Machine-learning estimates, not calculations

{"compound": "α-Al2O3", "space_group": "R-3c", "system": "Zr on Al's site next to interstitial Fe", "method": "estimated HSE06 hybrid DFT", "pairing energy (energy released on pairing) for (Zr_Al-Feᵢ)⁰ formed from Zr_Al⁰ + Feᵢ⁰ [eV]": 1.01}
{"compound": "hexagonal GaN", "system": "yttrium substituting for gallium neighboring germanium substituting for gallium", "method": "estimated HSE06 hybrid DFT", "pairing energy (energy released on pairing) for Fermi energy at the valence band edge [eV]": 0.06}
{"compound": "monoclinic HfO₂", "space_group": "P2₁/c, No. 14", "system": "iron substituting for hafnium neighboring carbon substituting for oxygen", "method": "ML-HSE06 hybrid DFT", "pairing energy (energy released on pairing) for (C_O-Fe_Hf)⁴⁺ formed from C_O⁵⁺ + Fe_Hf⁻ [eV]": 3.31}
{"compound": "3C-SiC", "space_group": "F-43m, No. 216", "system": "beryllium interstitial neighboring chlorine substituting for silicon", "method": "ML-HSE06 hybrid DFT", "pairing energy (energy released on pairing) for Fermi energy at the conduction band edge [eV]": 2.85}